Estimated by a model fitted to DFT

Crystal & Functional & Remark & Work of separation [J/m²] \\
\hline
Ni (111) deposited on corundum-type Ga₂O₃ (11−20) & ML-r2SCAN+rVV10 & this method failed a lab check: a work of adhesion's change between two substrates & 1.59 \\
hexagonal NbB₂ (11-20)/δ-NbN (100) stack & ML-r2SCAN+rVV10 & - & 2.63 \\
Rh (001) deposited on LaOCl (001) & ML-r2SCAN+rVV10 & this method failed a lab check: a work of adhesion's change between two substrates & 0.89 \\
P4/mmm TaRu(101) on Pm-3m TbZn(110) & ML-r2SCAN+rVV10 & - & 3.32 \\
P-3m1 MgO2H2(0001) on R3m MoS2(0001) & ML-r2SCAN+rVV10 & - & 0.31 \\
Pm-3m MgPd(100) on Fm-3m CaO(100) & ML-r2SCAN+rVV10 & this method failed a lab check: work of separation & 0.92 \\
Pmn21 WTe2(001) on I4/mmm Pr2O2Te(101) & ML-r2SCAN+rVV10 & this method failed a lab check: work of separation & 0.38 \\
spinel ZnAl₂S₄ (110)/scheelite-type HfGeO₄ (001) stack & ML-r2SCAN+rVV10 & - & 0.61 \\